# Properties predicted by machine learning for real and hypothetical materials (not simulated directly)

We ran ML-r2SCAN+rVV10 on AgCd$_2$InSe$_2$S$_2$(11$\bar{1}$) surface in Cm and found that its surface energy is 0.48 J/m².